Estimated by a model fitted to DFT

Within ML-hybrid DFT (HSE06), Au at a substitutional site adjacent to Cl at an interstitial site in carbon (Fd$\bar{3}$m, cubic) is found to have a pair binding energy (isolated defects minus complex) for $\mathrm{Au_{C}}$′′ + $\mathrm{Cl_{i}}^{×}$ ⇌ ($\mathrm{Au_{C}}$-$\mathrm{Cl_{i}}$)′′ of 3.52 eV.
Within ML-estimated hybrid DFT (HSE06), C at the O position adjacent to Li at the Al position in rhombohedral lanthanum aluminate (remark: shallow levels aren't counted) is found to have an ε(0/2-) − E$_v$ of 3.3 eV.
Within surrogate hybrid DFT (HSE06), B at the Al position adjacent to Cu at an interstitial site in α-alumina (R$\bar{3}$c, rhombohedral) is found to have a pair binding energy (isolated defects minus complex) for neutral pair from neutral constituents of 2.5 eV.
In at the Hf position adjacent to Be at an interstitial site in monoclinic hafnium oxide was studied in ML-predicted hybrid DFT (HSE06), where its pair binding energy (isolated defects minus complex) for $\mathrm{In_{Hf}}$′ + $\mathrm{Be_{i}}$′ ⇌ ($\mathrm{In_{Hf}}$-$\mathrm{Be_{i}}$)′′ equals 0.19 eV.
Al at the Ge position adjacent to Ba at the Ge position in hexagonal germanium dioxide was studied in estimated hybrid DFT (HSE06), where its pair binding energy (isolated defects minus complex) for $\mathrm{Al_{Ge}}^{×}$ + $\mathrm{Ba_{Ge}}^{••}$ ⇌ ($\mathrm{Al_{Ge}}$-$\mathrm{Ba_{Ge}}$)$^{••}$ equals 1.53 eV.
S at a substitutional site adjacent to Na at an interstitial site in c-silicon was studied in ML-predicted hybrid DFT (HSE06), where its pair binding energy (isolated defects minus complex) for Fermi level at the conduction band minimum equals 0.78 eV.
Mn on Zn's site next to Si on In's site in InGaZnO4 (P2/m) (an ordered alloy) was studied in ML-hybrid DFT (HSE06), where its pair binding energy (isolated defects minus complex) for Fermi level in the middle of the gap equals 0.06 eV.
Diffusion of O-site As via O vacancies in garnet YAG (Ia$\bar{3}$d, cubic) (1- charge state) was studied in ML-DFT (r2SCAN), where its migration barrier equals 3.6 eV.
Within surrogate hybrid DFT (HSE06), F at the As position adjacent to Sn at the Ga position in zinc blende gallium arsenide is found to have a pair binding energy (isolated defects minus complex) for Fermi level at the valence band maximum of -0.6 eV.
C at an interstitial site adjacent to F at an interstitial site in zinc blende gallium phosphide (F$\bar{4}$3m, cubic) was studied in surrogate hybrid DFT (HSE06), where its pair binding energy (isolated defects minus complex) for neutral pair from neutral constituents equals 1.74 eV.
Within ML-hybrid DFT (HSE06), O at the Si position adjacent to H at an interstitial site in zinc blende Si$_{0.5}$Ge$_{0.5}$ (F$\bar{4}$3m, cubic) (ordered alloy) is found to have a pair binding energy (isolated defects minus complex) for neutral pair from neutral constituents of 1.86 eV.
Within ML-DFT (r2SCAN), Cu interstitial migration in zinc blende boron nitride (F$\bar{4}$3m, cubic) (neutral charge state) is found to have a migration barrier of 0.68 eV.
Ag at the Si position adjacent to Mg at the Si position in alpha-quartz silica (P3$_2$21, trigonal) was studied in estimated hybrid DFT (HSE06), where its pair binding energy (isolated defects minus complex) for $\mathrm{Ag_{Si}}^{×}$ + $\mathrm{Mg_{Si}}^{•}$ ⇌ ($\mathrm{Ag_{Si}}$-$\mathrm{Mg_{Si}}$)$^{•}$ equals 2.7 eV.
Diffusion of O-site C via O vacancies in tetragonal zirconia (P4$_2$/nmc, tetragonal) (2+ charge state) was studied in surrogate hybrid DFT (HSE06), where its migration barrier equals 1.42 eV.
Within ML-predicted hybrid DFT (HSE06), C on La's site next to Mo on La's site in hexagonal La2O3 (P-3m1) (remark: shallow levels aren't counted) is found to have an ε(3-/4-) − E$_v$ of 4.28 eV.
Si on Be's site next to interstitial Co in wurtzite BeO (P63mc) was studied in ML-hybrid DFT (HSE06), where its pair binding energy (isolated defects minus complex) for $\mathrm{Si_{Be}}^{••}$ + $\mathrm{Co_{i}}^{•}$ ⇌ ($\mathrm{Si_{Be}}$-$\mathrm{Co_{i}}$)$^{•••}$ equals -1.58 eV.
N at the O position adjacent to S at the O position in bixbyite indium oxide (Ia$\bar{3}$, cubic) was studied in ML-hybrid DFT (HSE06), where its pair binding energy (isolated defects minus complex) for $\mathrm{N_{O}}^{•}$ + $\mathrm{S_{O}}^{••}$ ⇌ ($\mathrm{N_{O}}$-$\mathrm{S_{O}}$)$^{•••}$ equals 1.53 eV.
C at the S position adjacent to Mg at the W position in tungstenite (tungsten disulfide) (P6$_3$/mmc, hexagonal) was studied in surrogate hybrid DFT (HSE06), where its pair binding energy (isolated defects minus complex) for $\mathrm{C_{S}}$′ + $\mathrm{Mg_{W}}$′ ⇌ ($\mathrm{C_{S}}$-$\mathrm{Mg_{W}}$)′′ equals 0.44 eV.
Within ML-predicted hybrid DFT (HSE06), N at the O position adjacent to Cu at an interstitial site in cubic yttrium oxide (Ia$\bar{3}$, cubic) is found to have a pair binding energy (isolated defects minus complex) for Fermi level at the conduction band minimum of 0.19 eV.
Within estimated hybrid DFT (HSE06), Ag at the Ti position adjacent to F at the O position in tetragonal strontium titanate (remark: shallow levels aren't counted) is found to have an E$_c$ − ε(2+/+) of 3.04 eV.
F at the S position adjacent to Si at the Mo position in 2H-molybdenum disulfide (P6$_3$/mmc, hexagonal) was studied in ML-predicted hybrid DFT (HSE06), where its pair binding energy (isolated defects minus complex) for $\mathrm{F_{S}}^{×}$ + $\mathrm{Si_{Mo}}$′′ ⇌ ($\mathrm{F_{S}}$-$\mathrm{Si_{Mo}}$)′′ equals 0.79 eV.
Within estimated hybrid DFT (HSE06), B at the Al position adjacent to Cl at the N position in 2H-aluminum nitride (remark: shallow levels aren't counted) is found to have an ε(2+/+) − E$_v$ of 4.57 eV.
Ga migration by the interstitial mechanism in Ge (Fd-3m) (diamond-cubic, charge -1) was studied in ML-DFT (r2SCAN), where its migration barrier equals 0.79 eV.
Nb on Ga's site next to Zr on In's site in CuAu-I ordered InGaAs2 (P-4m2) (an ordered alloy) was studied in ML-predicted hybrid DFT (HSE06), where its pair binding energy (isolated defects minus complex) for $\mathrm{Nb_{Ga}}^{••}$ + $\mathrm{Zr_{In}}^{•}$ ⇌ ($\mathrm{Nb_{Ga}}$-$\mathrm{Zr_{In}}$)$^{•••}$ equals -0.49 eV.
Within ML-estimated hybrid DFT (HSE06), Cl at the O position adjacent to Cu at an interstitial site in β-gallium oxide is found to have a pair binding energy (isolated defects minus complex) for neutral pair from neutral constituents of 0.77 eV.
Within estimated hybrid DFT (HSE06), Be at the Si position adjacent to Ge at the Si position in 3C-silicon carbide (F$\bar{4}$3m, cubic) (remark: shallow levels aren't counted) is found to have an E$_c$ − ε(-/2-) of 0.94 eV.
Within ML-estimated DFT (r2SCAN), As interstitial migration in anatase titanium dioxide (I4$_1$/amd, tetragonal) (1+ charge state) is found to have a migration barrier of 1.06 eV.
Within surrogate hybrid DFT (HSE06), Be on Ga's site next to interstitial K in wurtzite GaN (P63mc) is found to have a pair binding energy (isolated defects minus complex) for Fermi level at the valence band maximum of 0.49 eV.
Ca at the Hf position adjacent to W at the Zr position in ordered Hf$_{0.5}$Zr$_{0.5}$O$_2$ (Pc, monoclinic) (ordered alloy) was studied in surrogate hybrid DFT (HSE06) (remark: shallow levels aren't counted), where its ε(2+/0) − E$_v$ equals 0.83 eV.
Within ML-estimated DFT (r2SCAN), Zr interstitial migration in tetragonal tin monoxide (P4/nmm, tetragonal) (3+ charge state) is found to have a migration barrier of 1.22 eV.
Within ML-estimated hybrid DFT (HSE06), Ti interstitial migration in β-silicon nitride (P6$_3$/m, hexagonal) (3+ charge state) is found to have a migration barrier of 0.77 eV.
Within ML-estimated hybrid DFT (HSE06), Be on Sc's site next to F on O's site in cubic Sc2O3 (Ia-3) is found to have a pair binding energy (isolated defects minus complex) for $\mathrm{Be_{Sc}}$′ + $\mathrm{F_{O}}^{•}$ ⇌ ($\mathrm{Be_{Sc}}$-$\mathrm{F_{O}}$)$^{×}$ of 0.84 eV.